Learned estimates of DFT results for known or invented materials (not first-principles results)

ZnSnF4 in C2/c, F vacancy, in the growth that favours it most
functional: ML-r2SCAN with HSE06 band edges
remark: further charges may be stable
formation energy with Fermi level in mid gap: 0.69 eV

Tl2HgSiS4 in I-42m, Tl vacancy, in the growth that favours it most
functional: ML-r2SCAN+rVV10 with HSE06 band edges
remark: further charges may be stable
formation energy with Fermi level in mid gap: -0.05 eV

gallium telluride (GaTe) in No. 187, Zn_Te center, in the growth environment that most promotes this defect
functional: ML-r2SCAN+rVV10 with HSE06 band edges
remark: further charges may be stable
formation energy with Fermi level in mid gap: 2.04 eV

scandium telluride (Sc₂Te₃) in No. 70, Fe_Sc center, in the growth environment that most promotes this defect
functional: ML-r2SCAN+rVV10 with HSE06 band edges
remark: further charges may be stable
formation energy with Fermi level in mid gap: 0.71 eV

CuAlSi₂P₄ in No. 82, Liᵢ center
functional: an ML model of the study of a defect (r2SCAN, against HSE06's band edges)
remark: further charges may be stable
defect's formation energy in mid-gap, under the growth that favours it: 0.76 eV

LiBa₃CeMgCd₄As₇ in No. 160, Se_As center, in the growth environment that most promotes this defect
functional: ML-r2SCAN with HSE06 band edges
remark: further charges may be stable
formation energy with Fermi level in mid gap: 0.52 eV

thallium dysprosium sulfide (TlDyS₂) in No. 166, F_S center
functional: an ML model of the study of a defect (r2SCAN, against HSE06's band edges)
remark: further charges may be stable
defect's formation energy in mid-gap, under the growth that favours it: 1.38 eV

Hf2TeS6 in C2/m, interstitial H, in the growth that favours it most
functional: ML-r2SCAN+rVV10 with HSE06 band edges
remark: further charges may be stable
formation energy with Fermi level in mid gap: 0.88 eV

tantalum vanadium oxide (Ta₉VO₂₅) in No. 82, Tm_Ta center, in the growth environment that most promotes this defect
functional: ML-r2SCAN with HSE06 band edges
remark: further charges may be stable
formation energy with Fermi level in mid gap: 2.19 eV

Ba-Sn compound Ba₃Sn₂ in No. 96, Ti_Sn center, in the growth environment that most promotes this defect
functional: ML-r2SCAN with HSE06 band edges
remark: further charges may be stable
formation energy with Fermi level in mid gap: 2.26 eV

CaCd3O4 in R3, Li on Ca's site
functional: an ML model of the study of a defect (r2SCAN, against HSE06's band edges)
remark: further charges may be stable
defect's formation energy in mid-gap, under the growth that favours it: 1.10 eV

ordered Mg₀.₁₂₅Zn₀.₈₇₅Se in No. 216, N_Se center, in the growth environment that most promotes this defect
functional: ML-r2SCAN with HSE06 band edges
remark: further charges may be stable
formation energy with Fermi level in mid gap: 1.63 eV

zinc indium tin phosphide (ZnIn₂SnP₄) in No. 121, Fe_In center
functional: an ML model of the study of a defect (r2SCAN, against HSE06's band edges)
remark: further charges may be stable
defect's formation energy in mid-gap, under the growth that favours it: 1.44 eV

AsS₂ in No. 12, V_As center, in the growth environment that most promotes this defect
functional: ML-r2SCAN+rVV10 with HSE06 band edges
remark: further charges may be stable
formation energy with Fermi level in mid gap: 0.48 eV

strontium magnesium fluoride (SrMgF₄) in No. 36, Sc_Sr center, in the growth environment that most promotes this defect
functional: ML-r2SCAN with HSE06 band edges
remark: further charges may be stable
formation energy with Fermi level in mid gap: -1.93 eV

CaAcAl3O7 in P21, Al vacancy, in the growth that favours it most
functional: ML-r2SCAN with HSE06 band edges
remark: further charges may be stable
formation energy with Fermi level in mid gap: 3.49 eV

NaPO3 in P-1, Cl on O's site, in the growth that favours it most
functional: ML-r2SCAN with HSE06 band edges
remark: further charges may be stable
formation energy with Fermi level in mid gap: 1.80 eV

AgZnAlF6 in P-31c, Cr on Ag's site, in the growth that favours it most
functional: ML-r2SCAN with HSE06 band edges
remark: further charges may be stable
formation energy with Fermi level in mid gap: 2.78 eV

CaSO4 in I41/a, Lu on Ca's site
functional: an ML model of the study of a defect (r2SCAN, against HSE06's band edges, with one trapped carrier's self-interaction removed)
remark: further charges may be stable
defect's formation energy in mid-gap, under the growth that favours it: 0.72 eV

GeSeS in P-1, Se vacancy, in the growth that favours it most
functional: ML-r2SCAN+rVV10 with HSE06 band edges
remark: further charges may be stable
formation energy with Fermi level in mid gap: 1.08 eV

BeGeAsP in No. 9, Ir_Ge center
functional: an ML model of the study of a defect (r2SCAN, against HSE06's band edges)
remark: further charges may be stable
defect's formation energy in mid-gap, under the growth that favours it: 2.53 eV

GeO₂ in No. 152, Geᵢ center, in the growth environment that most promotes this defect
functional: ML-r2SCAN with HSE06 band edges
remark: further charges may be stable
formation energy with Fermi level in mid gap: 1.15 eV

Ag₃Cu₃P₂S₈ in No. 1, Ni_Cu center, in the growth environment that most promotes this defect
functional: ML-r2SCAN with HSE06 band edges
remark: further charges may be stable
formation energy with Fermi level in mid gap: 0.66 eV

FeSbSe in No. 14, F_Se center, in the growth environment that most promotes this defect
functional: ML-r2SCAN with HSE06 band edges
remark: further charges may be stable
formation energy with Fermi level in mid gap: 2.06 eV

Na₃BSb₂ in No. 14, Ni_Na center, in the growth environment that most promotes this defect
functional: ML-r2SCAN with HSE06 band edges
remark: further charges may be stable
formation energy with Fermi level in mid gap: 1.93 eV

aluminum gallium nitride (Al₂GaN₃) in No. 186, O_N center
functional: an ML model of the study of a defect (r2SCAN, against HSE06's band edges)
remark: further charges may be stable
defect's formation energy in mid-gap, under the growth that favours it: 0.24 eV

titanium tin oxide (TiSnO₃) in No. 166, Snᵢ center, in the growth environment that most promotes this defect
functional: ML-r2SCAN with HSE06 band edges
remark: further charges may be stable
formation energy with Fermi level in mid gap: 2.07 eV

strontium tantalum fluoride (SrTaF₇) in No. 11, Baᵢ center, in the growth environment that most promotes this defect
functional: ML-r2SCAN with HSE06 band edges
remark: further charges may be stable
formation energy with Fermi level in mid gap: 0.24 eV

CaZnOS in No. 186, La_Ca center
functional: an ML model of the study of a defect (r2SCAN, against HSE06's band edges, with one trapped carrier's self-interaction removed)
remark: further charges may be stable
defect's formation energy in mid-gap, under the growth that favours it: -0.14 eV

magnesium cadmium selenide (Mg₂CdSe₃) in No. 9, Siᵢ center, in the growth environment that most promotes this defect
functional: ML-r2SCAN+rVV10 with HSE06 band edges
remark: further charges may be stable
formation energy with Fermi level in mid gap: 3.24 eV

As₂Te₃ in No. 166, Hᵢ center
functional: an ML model of the study of a defect (r2SCAN+rVV10, against HSE06's band edges)
remark: further charges may be stable
defect's formation energy in mid-gap, under the growth that favours it: 1.48 eV

Ga2Al2As2O9 in Pbam, Co on Al's site, in the growth that favours it most
functional: ML-r2SCAN with HSE06 band edges
remark: further charges may be stable
formation energy with Fermi level in mid gap: 0.60 eV